compound	theory	remark	estimated Tauc gap [eV]
amorphous Co79Al15Zr6 oxide	ML-r2SCAN with HSE06's shift	a learned potential made the glass; this method failed a lab check	3.83